| crystal | symmetry | case | functional | remark | result |
|---|---|---|---|---|---|
| Zr2NiIr | Pmn21 | - | ML-r2SCAN | - | plasma frequency 3.2 eV |
| C16H15NOS | Cc | - | ML-r2SCAN | - | shear modulus 4.3 GPa |
| Mg dissolved in Co (hcp) at 450 K | - | - | ML-r2SCAN | - | free energy of segregation to grain boundaries -0.5 eV |
| Hf0.44Te0.3Se0.26 glass | - | - | ML-r²SCAN+rVV10 | a learned potential made the glass | density 9.1 g/cm³ |
| LaTa6Ag6Rh | Pmmm | - | ML-r2SCAN | - | plasma frequency 3.8 eV |
| I4/mmm MoSi2(001) on P42/mbc SeO2(100) | - | - | ML-r²SCAN+rVV10 with HSE06 band edges | this method failed a lab check | electron barrier 1.8 eV |
| InTaO4 (indium tantalate) | C2/m | - | ML-r2SCAN | - | electronic permittivity by r2SCAN 3.9 |
| Ti2N/F-terminated diamond(110) stack | - | - | ML-r²SCAN with HSE06 band edges | this method failed a lab check | electron barrier 1.2 eV |
| solid solution of gold in palladium at a temperature of 750 K | - | - | ML-r2SCAN | - | free energy of segregation to grain boundaries -0.1 eV |
| Ca2Co4SnGe3 | P4mm | - | ML-r2SCAN | - | plasma frequency 2.8 eV |
| P4/nmm LaOCl(001) on I-42d SiO2(110), fit 2 | - | - | ML-r²SCAN+rVV10 with HSE06 band edges | - | valence offset (film less substrate) 1.6 eV |
| amorphous Si49Mg26Hf25 oxynitride with 33% N | - | - | ML-r²SCAN+rVV10 | a learned potential made the glass | formation energy -2.5 eV/atom |
| IrSb/amorphous HfSiO4 interface, with 2 interfacial O atoms per nm² | - | - | ML-r2SCAN | a learned potential made the glass; this method failed a lab check | effective work function 5.2 eV |
| CoAl(110)/ZnO(11−20) interface | - | - | ML-r²SCAN+rVV10 | this method failed a lab check | work of separation 1.8 J/m² |
| Zr3GaN | Cmcm | neutral V_N, nitrogen chemical potential at its upper limit | ML-r2SCAN | - | formation energy 4.8 eV |
| LiCu2PS4 | Pmn21 | (010) surface | ML-r2SCAN | - | surface energy 0.2 J/m² |